# Surrogate-model predictions for known or invented materials

formula  symmetry  system  theory  remark  result
CaAgP  P63/mmc  interstitial Ag  ML-DD-RSH-CAM  further charges may be stable  transition level above valence band (0/-1) 0.39 eV
Sr2CaWO6  P21/c  -  ML-DFT (r2SCAN)  -  mean electron effective mass 1.11 electron masses
Ca4PS2  Cmcm  -  ML-hybrid DFT (HSE06)  -  predicted band gap 0.08 eV
BeZnGe2As4  I-4  lanthanum on the beryllium site  ML-hybrid DFT (HSE06)  further charges may be stable  transition level above valence band (0/-1) 1.26 eV
LiMgZnAlS4  Pc  (0 1 0) surface plane  ML-DFT (r2SCAN)  -  ionization potential 6.57 eV
ScO2  C2/m  -  ML-DFT (r2SCAN)  without LO-TO splitting  highest zone-center phonon frequency 926 cm⁻¹
Er6Ni3As34  R-3m  -  ML-hybrid DFT (HSE06)  -  formation energy -0.48 eV per atom
EuSn(BO3)2  R-3  -  ML-DFT (r2SCAN)  -  plasma frequency 0.63 eV
ThNi2Sn2  P4/nmm  (1 0 2) surface plane  ML-DFT (r2SCAN)  -  work function 4.03 eV
amorphous Al51Si33Co16 oxynitride with 50% N  -  -  ML-r2SCAN+rVV10  a learned potential made the glass  formation energy -1.99 eV/atom
Sr10Hf6MgGeO25  R3  -  ML-r2SCAN+rVV10  -  formation energy -3.44 eV per atom
amorphous Ge15S48Te37  -  -  ML-r2SCAN+rVV10  a learned potential made the glass  Young's modulus 16.6 GPa
non-crystalline (SiO2)0.857(K2O)0.143  -  -  ML-r2SCAN+rVV10  a learned potential made the glass  formation energy -2.88 eV/atom
ScZr2NiCu2Al3  P1  (1-10) surface  ML-RPBE  -  surface energy 1.63 J/m²
(NH4)(N3)  Pmna  -  ML-r2SCAN+rVV10  -  hole mass 2.99 m_e
Na2Ag2PO6  P-1  -  ML-DFT (r2SCAN)  -  mean electron effective mass 5.0 electron masses
Ag3Sb  P63/mmc  (10-10) surface plane  ML-DFT (r2SCAN)  -  work function 4.53 eV
CdHfCo2Bi2  I-42d  at 300 K  ML-DFT (r2SCAN)  -  isotopically pure lattice thermal conductivity 5.4 W/(m K)
non-crystalline (ZnO)0.497(SnO2)0.373(Ga2O3)0.13  -  -  ML-r2SCAN+rVV10  a learned potential made the glass  Young's modulus 113 GPa
Cu2CdSnS4(103) with a MgS(100) overlayer, coincidence cell 3  -  -  ML-r2SCAN+rVV10  this method failed a lab check  work of separation 0.45 J/m²
TiAl(101)–scheelite-type SrMoO4(001) interface  -  -  ML-r2SCAN+rVV10  this method failed a lab check  work of separation 1.57 J/m²
β-In0.5Ga1.5O3/β-AlIn0.5Ga0.5O3 on β-Al0.25In0.5Ga1.25O3(010)  -  -  an ML model of a dielectric-dependent hybrid + SOC  this method failed a lab check  electron barrier from the first layer into the second 0.51 eV
DyPd4Sn  F-43m  neutral palladium monovacancy, palladium-rich environment  ML-DFT (r2SCAN)  -  formation energy 1.00 eV
Ca4Bi2P  I-42m  -  ML-r2SCAN+rVV10  -  bulk modulus 39.1 GPa
monolayer MoTe2 on HfSiS  -  -  ML-r2SCAN+rVV10  -  unrelaxed work of separation 0.32 J/m²
Zn/AlN(0001)  -  -  ML-DFT (r2SCAN)  -  interface energy 1.66 J/m²
Ba2PI  P3m1  -  ML-r2SCAN+rVV10  -  hole mass 5.7 m_e
Sb2Se3  Pnma  Se/Sb site exchange, charge: 0  ML-r2SCAN+rVV10  -  energy to exchange two nearby atoms 2.03 eV
SrEr3Ir7B7  P4/nmm  -  ML-DFT (r2SCAN)  -  formation energy -0.81 eV per atom
Ca2N/ZnTe(110)  -  -  ML-DFT (r2SCAN)  -  interface energy -1.06 J/m²
Ir(111)–ilmenite-type ZnTiO3(0001) interface  -  -  ML-r2SCAN+rVV10  this method failed a lab check  work of separation 1.13 J/m²
1L-ZrSe3 supported on RuO2(110)  -  -  ML-r2SCAN+rVV10  -  unrelaxed work of separation 0.57 J/m²